Output of a DFT surrogate for known or invented materials (not simulated directly):

When amorphous SiO2/HfO2 with an oxide layer of 75% Cs and 25% Sn is calculated with ML-r2SCAN meta-GGA (remark: a learned potential made the glass; this method failed a lab check; the HfO2 is largely crystalline), the threshold voltage shift is -1.749 V.
When amorphous SiO2/HfO2 with an oxide layer of 50% Al and 50% Ba is calculated with ML-r2SCAN meta-GGA (remark: a learned potential made the glass; this method failed a lab check; the HfO2 is largely crystalline), the threshold voltage shift is -0.737 V.
When (B,In)O_x-inserted amorphous SiO2/HfO2 (inserted cations: 50% B, 50% In) is calculated with ML-r2SCAN meta-GGA (remark: a learned potential made the glass; this method failed a lab check; the HfO2 is largely crystalline), the threshold voltage shift is -0.122 V.
When a-SiO2/a-HfO2 (Pa oxide layer, 3.6×10¹⁴ cations cm⁻²) is calculated with ML-r2SCAN meta-GGA (remark: a learned potential made the glass; this method failed a lab check; the HfO2 is largely crystalline), the threshold voltage shift is -0.213 V.
We ran ML-r2SCAN meta-GGA on (B,Bi)O_x-inserted amorphous SiO2/HfO2 (inserted cations: 50% B, 50% Bi) (remark: a learned potential made the glass; this method failed a lab check; the HfO2 is largely crystalline) and found that its threshold voltage shift is -0.603 V.
We ran ML-r2SCAN meta-GGA on (Eu,Th)O_x-inserted amorphous SiO2/HfO2 (inserted cations: 50% Eu, 50% Th) (remark: a learned potential made the glass; this method failed a lab check; the HfO2 is largely crystalline) and found that its threshold voltage shift is -0.410 V.
We ran ML-r2SCAN meta-GGA on amorphous SiO2/HfO2 with an oxide layer of 50% Ge and 50% Zr, at 10.9×10¹⁴ cations/cm² (remark: a learned potential made the glass; this method failed a lab check; the HfO2 is largely crystalline) and found that its threshold voltage shift is -0.083 V.
We ran ML-r2SCAN meta-GGA on (La,Zr)O_x-inserted amorphous SiO2/HfO2 (inserted cations: 50% La, 50% Zr) (remark: a learned potential made the glass; this method failed a lab check; the HfO2 is largely crystalline) and found that its threshold voltage shift is -0.400 V.
We ran ML-r2SCAN meta-GGA on (Pr,Ge)O_x-inserted amorphous SiO2/HfO2 (inserted cations: 75% Pr, 25% Ge) (remark: a learned potential made the glass; this method failed a lab check; the HfO2 is largely crystalline) and found that its threshold voltage shift is -0.486 V.
We ran ML-r2SCAN meta-GGA on (B,Mo)O_x-inserted amorphous SiO2/HfO2 (inserted cations: 75% B, 25% Mo) (remark: a learned potential made the glass; this method failed a lab check; the HfO2 is largely crystalline) and found that its threshold voltage shift is -0.197 V.
When (Ce,Rb)O_x-inserted amorphous SiO2/HfO2 (inserted cations: 75% Ce, 25% Rb) is calculated with ML-r2SCAN meta-GGA (remark: a learned potential made the glass; this method failed a lab check; the HfO2 is largely crystalline), the threshold voltage shift is -0.738 V.
We ran ML-r2SCAN meta-GGA on (Ca,Ti)O_x-inserted amorphous SiO2/HfO2 (inserted cations: 50% Ca, 50% Ti) (remark: a learned potential made the glass; this method failed a lab check; the HfO2 is largely crystalline) and found that its threshold voltage shift is -0.442 V.
We ran ML-r2SCAN meta-GGA on amorphous SiO2/HfO2 with an oxide layer of 50% Al and 50% Sn, at 3.6×10¹⁴ cations/cm² (remark: a learned potential made the glass; this method failed a lab check; the HfO2 is largely crystalline) and found that its threshold voltage shift is 0.047 V.
When (Ti,Na)O_x-inserted amorphous SiO2/HfO2 (inserted cations: 75% Ti, 25% Na) is calculated with ML-r2SCAN meta-GGA (remark: a learned potential made the glass; this method failed a lab check; the HfO2 is largely crystalline), the threshold voltage shift is -0.597 V.
When amorphous SiO2/HfO2 with an oxide layer of 75% Yb and 25% Pm is calculated with ML-r2SCAN meta-GGA (remark: a learned potential made the glass; this method failed a lab check; the HfO2 is largely crystalline), the threshold voltage shift is -0.340 V.
We ran ML-r2SCAN meta-GGA on amorphous SiO2/HfO2 with an oxide layer of 75% Bi and 25% Ba (remark: a learned potential made the glass; this method failed a lab check; the HfO2 is largely crystalline) and found that its threshold voltage shift is -0.994 V.
We ran ML-r2SCAN meta-GGA on (B,P)O_x-inserted amorphous SiO2/HfO2 (inserted cations: 50% B, 50% P) (remark: a learned potential made the glass; this method failed a lab check; the HfO2 is largely crystalline) and found that its threshold voltage shift is -0.355 V.
We ran ML-r2SCAN meta-GGA on amorphous SiO2/HfO2 with an oxide layer of 75% In and 25% Yb (remark: a learned potential made the glass; this method failed a lab check; the HfO2 is largely crystalline) and found that its threshold voltage shift is -0.156 V.
We ran ML-r2SCAN meta-GGA on (Ca,W)O_x-inserted amorphous SiO2/HfO2 (inserted cations: 50% Ca, 50% W) (remark: a learned potential made the glass; this method failed a lab check; the HfO2 is largely crystalline) and found that its threshold voltage shift is -0.493 V.
When a-SiO2/a-HfO2 (Tm oxide layer, 10.9×10¹⁴ cations cm⁻²) is calculated with ML-r2SCAN meta-GGA (remark: a learned potential made the glass; this method failed a lab check; the HfO2 is largely crystalline), the threshold voltage shift is -0.244 V.
We ran ML-r2SCAN meta-GGA on (Li,Ge)O_x-inserted amorphous SiO2/HfO2 (inserted cations: 75% Li, 25% Ge) (remark: a learned potential made the glass; this method failed a lab check; the HfO2 is largely crystalline) and found that its threshold voltage shift is -0.713 V.
We ran ML-r2SCAN meta-GGA on a-SiO2/a-HfO2 (P oxide layer) (remark: a learned potential made the glass; this method failed a lab check; the HfO2 is largely crystalline) and found that its threshold voltage shift is -0.478 V.
When (Be,Na)O_x-inserted amorphous SiO2/HfO2 (inserted cations: 75% Be, 25% Na) is calculated with ML-r2SCAN meta-GGA (remark: a learned potential made the glass; this method failed a lab check; the HfO2 is largely crystalline), the threshold voltage shift is -0.413 V.
When a-SiO2/(Rb,Sr)O_x/a-HfO2 (interlayer with Rb:Sr = 50:50 and 10.9×10¹⁴ cations cm⁻²) is calculated with ML-r2SCAN meta-GGA (remark: a learned potential made the glass; this method failed a lab check; the HfO2 is largely crystalline), the threshold voltage shift is -1.766 V.
When amorphous SiO2/HfO2 with an oxide layer of 75% Pa and 25% Ce is calculated with ML-r2SCAN meta-GGA (remark: a learned potential made the glass; this method failed a lab check; the HfO2 is largely crystalline), the threshold voltage shift is -0.371 V.
We ran ML-r2SCAN meta-GGA on (Ba,Sc)O_x-inserted amorphous SiO2/HfO2 (inserted cations: 75% Ba, 25% Sc) (remark: a learned potential made the glass; this method failed a lab check; the HfO2 is largely crystalline) and found that its threshold voltage shift is -1.135 V.
We ran ML-r2SCAN meta-GGA on (U,Zr)O_x-inserted amorphous SiO2/HfO2 (inserted cations: 50% U, 50% Zr) (remark: a learned potential made the glass; this method failed a lab check; the HfO2 is largely crystalline) and found that its threshold voltage shift is -0.174 V.
We ran ML-r2SCAN meta-GGA on a-SiO2/a-HfO2 (Bi oxide layer, 10.9×10¹⁴ cations cm⁻²) (remark: a learned potential made the glass; this method failed a lab check; the HfO2 is largely crystalline) and found that its threshold voltage shift is -0.719 V.
When (Ba,P)O_x-inserted amorphous SiO2/HfO2 (inserted cations: 75% Ba, 25% P) is calculated with ML-r2SCAN meta-GGA (remark: a learned potential made the glass; this method failed a lab check; the HfO2 is largely crystalline), the threshold voltage shift is -1.179 V.
When (Ta,P)O_x-inserted amorphous SiO2/HfO2 (inserted cations: 50% Ta, 50% P) is calculated with ML-r2SCAN meta-GGA (remark: a learned potential made the glass; this method failed a lab check; the HfO2 is largely crystalline), the threshold voltage shift is -0.409 V.
When (P,Sr)O_x-inserted amorphous SiO2/HfO2 (inserted cations: 75% P, 25% Sr) is calculated with ML-r2SCAN meta-GGA (remark: a learned potential made the glass; this method failed a lab check; the HfO2 is largely crystalline), the threshold voltage shift is -0.615 V.
We ran ML-r2SCAN meta-GGA on (B,Tm)O_x-inserted amorphous SiO2/HfO2 (inserted cations: 75% B, 25% Tm) (remark: a learned potential made the glass; this method failed a lab check; the HfO2 is largely crystalline) and found that its threshold voltage shift is -0.189 V.